Neural-network predictions for known or invented materials (not calculations).

Task: estimate the ML-r2SCAN+rVV10 with HSE06 band edges result for O_S in monoclinic hafnium trisulfide (P2_1/m) (growth conditions most conducive to defect formation) (remark: further charges may be stable).
Answer: defect formation energy at mid-gap 1.4 eV

Task: estimate the ML-HSE06 result for rhombohedral Sc3TaO7 (R-3).
Answer: predicted energy gap 5.4 eV

Q: What does ML-r²SCAN give for tetragonal Hf2ZrNbO (P4/mmm)?
A: The bulk modulus B is 160 GPa.

Q: What does ML-r2SCAN+U give for triclinic Mg2Ag3O8 (P-1) (remark: without LO-TO splitting)?
A: The top zone-centre optical mode is 759 cm-1.